Surrogate-model predictions

Compound, Functional, Remark, Result
cubic GaAs (110) covered by tetragonal AlInAs2 (001) [zincblende (100)], surrogate r2SCAN+rVV10, -, ideal work of separation (W_sep) 0.8 J m-2
tetragonal NbPd3 (101) covered by rhombohedral As (0001), surrogate r2SCAN+rVV10, -, ideal work of separation (W_sep) 2.98 J m-2
perovskite YScO3 (100) covered by marcasite-type OsSb2 (110), surrogate r2SCAN+rVV10, -, ideal work of separation (W_sep) 0.69 J m-2
Fm-3m Cs2PtCl6(111) on R-3 CrGeTe3(0001), surrogate r2SCAN+rVV10, -, ideal work of separation (W_sep) 0.23 J m-2
chalcopyrite CuInTe2 (001) covered by monoclinic Co2Al9 (001), surrogate r2SCAN+rVV10, this method failed a lab check: work of separation, ideal work of separation (W_sep) 1.76 J m-2
cubic TmMg (110) covered by tetragonal V5Si3 (110), surrogate r2SCAN+rVV10, -, ideal work of separation (W_sep) 3.08 J m-2
R-3m KSmS2(10-14) on Pnma Sb2Se3(101), surrogate r2SCAN+rVV10, -, ideal work of separation (W_sep) 0.36 J m-2
cubic ZnAl2O4 (110) covered by tetragonal TiAl (001), surrogate r2SCAN+rVV10, this method failed a lab check: work of separation, ideal work of separation (W_sep) 3.04 J m-2
cubic Ca (110) covered by hexagonal La (0001), surrogate r2SCAN+rVV10, -, ideal work of separation (W_sep) 1.3 J m-2
hexagonal Be (10-11) covered by cubic Pd13Te3 (100), surrogate r2SCAN+rVV10, -, ideal work of separation (W_sep) 3.5 J m-2
Pm-3n W(111) on C2/m TaTe2(20-1), surrogate r2SCAN+rVV10, -, ideal work of separation (W_sep) 2.41 J m-2
Ga(010) on Mo2C(111) (ζ-Fe2N structure), surrogate r2SCAN+rVV10, "this method has passed no lab check, and failed one on pairs that react", separation work 3.05 J m-2
hexagonal Re (0001) covered by cubic YB12 (111), surrogate r2SCAN+rVV10, -, ideal work of separation (W_sep) 6.24 J m-2
I41/amd Mo2N(001) on R-3m SrNiF6(11-20), surrogate r2SCAN+rVV10, this method failed a lab check: work of separation, ideal work of separation (W_sep) 3.47 J m-2
orthorhombic PdSi (101) covered by B2 YAg (111), surrogate r2SCAN+rVV10, -, ideal work of separation (W_sep) 2.46 J m-2
rhombohedral NaLuS2 (10-14) covered by orthorhombic ZnSb (100), surrogate r2SCAN+rVV10, -, ideal work of separation (W_sep) 0.34 J m-2
cubic CsBr (110) covered by cubic BaF2 (110), surrogate r2SCAN+rVV10, -, ideal work of separation (W_sep) 0.58 J m-2
Al(001) on Li3PO4(010) (lithiophosphate structure), surrogate r2SCAN+rVV10, this method failed a lab check: a work of adhesion's change between two substrates, separation work 0.45 J m-2
orthorhombic Ge2ON2 (100) covered by orthorhombic SrCO3 (001), surrogate r2SCAN+rVV10, -, ideal work of separation (W_sep) 1.62 J m-2
rhombohedral KBrO3 (11-20) covered by hexagonal InN (10-10), surrogate r2SCAN+rVV10, -, ideal work of separation (W_sep) 0.75 J m-2
cubic BaZrO3 (110) covered by cubic CoAl (110), surrogate r2SCAN+rVV10, this method failed a lab check: work of separation, ideal work of separation (W_sep) 1.39 J m-2
cubic Li2Te (111) covered by hexagonal AlB2 (0001), surrogate r2SCAN+rVV10, this method failed a lab check: work of separation, ideal work of separation (W_sep) 0.51 J m-2
P6/mmm SrPd5(10-10) on P42/n Zr3Ge(100), surrogate r2SCAN+rVV10, -, ideal work of separation (W_sep) 4.48 J m-2
orthorhombic Sr2Ta2O7 (010) covered by tetragonal Sr2TiO4 (001), surrogate r2SCAN+rVV10, -, ideal work of separation (W_sep) 1.18 J m-2